Formula & Space group & Functional & K$_0$ [GPa] \\
\hline
Hf$_5$Ta$_5$Ge$_2$ & P$\bar{3}$c1, no. 165 & ML-r2SCAN meta-GGA & 149 \\